# Predictions of a model fitted to DFT for materials that may not exist

ML-r2SCAN run on crystalline Zr3MoN4/a-HfSiO4 interface, with 2 interfacial O atoms per nm² (remark: a learned potential made the glass; this method failed a lab check) finished: effective workfunction Φ_eff = 4.36 eV
ML-r2SCAN with hybrid band edges run on a-Al0.6Hf0.4O1.7–monolayer MoS2 interface (remark: a learned potential made the glass; this method failed a lab check) finished: electron tunneling barrier = 2.38 eV
ML-HSE06+SOC run on AlxGa1−xN (x = 0.1875)/In0.125Al0.5Ga0.375N grown on AlN(10−10) (remark: this method failed a lab check) finished: barrier height for electrons going from the first layer to the second layer = -0.10 eV
ML-r2SCAN run on SrCa3ZnCuO6 (space group Cm) finished: static dielectric constant = 17.1
an ML model of the study of adsorption in HSE06+D4 (starting from r2SCAN+rVV10's structures) run on LiInAl4S8 (space group F-43m), (110) surface finished: S* adsorption energy ΔE_ads (hybrid DFT, HSE06+D4) = 0.09 eV
ML-r2SCAN+rVV10 run on (010)-oriented Ba2ScInS5 surface (space group Cmc2_1), from the bulk band edges finished: ionization energy = 6.36 eV
ML-r2SCAN run on CsFeGeS2O10 (space group I4/mmm) finished: conduction-band effective mass = 17.2 m_e
ML-r2SCAN+rVV10 run on cubic Nb3Ge(100)/tetragonal SrNb4O6(001) (remark: this method failed a lab check) finished: ideal work of separation = 2.27 J/m^2
ML-r2SCAN+rVV10 run on P4/mmm CuAu(001) on Pm-3m YZn(100) (remark: this method failed a lab check) finished: ideal work of separation = 3.60 J/m^2
an ML model of a learned potential run on GeSiTe glass (atomic ratio Ge:Si:Te = 12:6:82) finished: ρ = 5.28 g cm⁻³
ML-HSE06 run on YIn4Rh3F24 (space group P-1), In vacancy (remark: further charges may be stable) finished: (0/1+) charge transition level above the VBM = 0.22 eV
ML-r2SCAN run on (310)-oriented Th2HfO6 surface (space group C2/c) finished: specific surface energy = 1.04 J/m^2
ML-r2SCAN run on AlAmO3 (space group I4/mcm) finished: formation enthalpy = -3.31 eV atom⁻¹
ML-r2SCAN run on RhIrZn6 (space group Pmm2) finished: bulk modulus K = 152 GPa
ML-r2SCAN run on Sc5Pt9Co7 (space group P-6) finished: bulk modulus K = 175 GPa
ML-r2SCAN+rVV10 run on Ge–Mg–O–N glass (33.8 at.% Ge, 4.6 at.% Mg, 40 at.% O and 21.5 at.% N) (remark: a learned potential made the glass) finished: per-atom formation energy = -1.29 eV atom⁻¹
ML-r2SCAN+rVV10 run on H10C10N6O (space group Cmc2_1) finished: estimated electronic band gap = 3.35 eV
ML-r2SCAN run on cobalt (Co) (space group Im-3m), single platinum impurity atom finished: solution enthalpy referenced to the pure solute element = -0.01 eV
ML-r2SCAN with HSE06 band edges run on HfNi2Si2 on ZnS(110) (remark: this method failed a lab check) finished: electron injection barrier = 1.39 eV
ML-r2SCAN+U run on Pb4CoNbO8 (space group Cmmm) finished: mh* = 1.19 m_e
ML-HSE06 run on Li2Ag2PuS4 (space group C2/m) finished: estimated electronic band gap = 1.14 eV
ML-r2SCAN run on ZrOs on 6H-SiC(0001) finished: interface energy = 2.01 J/m^2
ML-r2SCAN run on Zr3MoSi4O16 (space group Pmm2) finished: optical dielectric constant calculated with r2SCAN = 3.82
ML-HSE06 run on Ra2AlAmO5 (space group P21), O vacancy (remark: further charges may be stable) finished: (0/1+) charge transition level above the VBM = 2.25 eV
ML-r2SCAN+rVV10 run on SrMg2Si2Se7 (space group I-4m2) finished: mean κ_lat at room temperature with no phonon–isotope scattering (r2SCAN phonon BTE) = 0.72 W/(m·K)
ML-r2SCAN run on BaMg13 (space group Fm-3c), (111) surface finished: electron work function = 3.38 eV
ML-DD-RSH-CAM run on RhSbTe (space group P2_13), chlorine at the tellurium position (remark: further charges may be stable) finished: (0/1+) charge transition level above the VBM = 0.65 eV
ML-r2SCAN with HSE06 band edges run on BaAl2O(BO3)2 (space group R32), potassium at the barium position (remark: further charges may be stable) finished: (1-/0) charge transition level above the VBM = 1.50 eV
ML-r2SCAN+rVV10 run on Sn–In–W–O glass (21.4 at.% Sn, 5.5 at.% In, 5.5 at.% W and 67.6 at.% O) (remark: a learned potential made the glass) finished: ρ = 6.67 g cm⁻³
ML-r2SCAN+rVV10 with HSE06 band edges run on stannite Cu2CdSnTe4(001)/tetragonal CuBSe2(110) heterojunction finished: barrier height for holes going from the film to the substrate = 0.94 eV
ML-r2SCAN run on AgCuZn2Au2Si2Te8 (space group P1) finished: shear modulus of elasticity = 20.7 GPa
ML-r2SCAN+rVV10 run on Mg4Mn2PdS2N6 (space group P-1) (remark: without LO-TO splitting) finished: highest phonon wavenumber at q = 0 (without LO–TO splitting) = 909 cm⁻¹